Surrogate-model predictions

{"formula": "film of hexagonal CrSb(0001) on anti-ThCr2Si2-type Gd₂BiO₂(101)", "xc": "ML-estimated r2SCAN+rVV10", "work of separation per unit area [J/m2]": 2.3}
{"formula": "film of hexagonal BaAg₅(10-10) on orthorhombic Ni₂Ge(100)", "xc": "ML-estimated r2SCAN+rVV10", "work of separation per unit area [J/m2]": 1.9}
{"formula": "Ce(111) in contact with Sr-ended SrZrO₃(010)", "xc": "ML-estimated r2SCAN+rVV10", "remark": "this method failed a lab check: a work of adhesion's change between two substrates", "interface separation energy [J/m2]": 1.3}
{"formula": "film of Pu2C3-type Y₂C₃(110) on Heusler Co₂MnSn(110)", "xc": "ML-estimated r2SCAN+rVV10", "work of separation per unit area [J/m2]": 2.5}